Task: estimate the ML-r2SCAN+rVV10 result for Rb3Tl2Cl9 in R-3c (remark: without LO-TO splitting).
Answer: top optical phonon 285 cm-1

Q: What does ML-r2SCAN give for Y2Ni2O5 in P42/m, no. 84 (remark: without LO-TO splitting)?
A: The top optical phonon is 632 cm-1.

Task: estimate the ML-r2SCAN+rVV10 result for C6H6N9Na3O3 in P-62c, no. 190 (remark: without LO-TO splitting).
Answer: top optical phonon 3634 cm-1

Task: estimate the ML-HSEsol result for MgCdTe2 in P-4m2, no. 115 (remark: without LO-TO splitting).
Answer: top optical phonon 262 cm-1

Q: What does ML-r2SCAN give for Tm2O3 in R-3c, no. 167 (remark: without LO-TO splitting)?
A: The top optical phonon is 609 cm-1.

Q: What does ML-r2SCAN+rVV10 give for Li3Mg4TlSb4 in P21/m (remark: without LO-TO splitting)?
A: The top optical phonon is 339 cm-1.

Q: What does ML-r2SCAN give for Ca3V2O8 in I4122, no. 98 (remark: without LO-TO splitting)?
A: The top optical phonon is 901 cm-1.

Task: estimate the ML-HSE06 result for Cu2Si6HgPt3O21 in P21/m, no. 11 (remark: without LO-TO splitting).
Answer: top optical phonon 1144 cm-1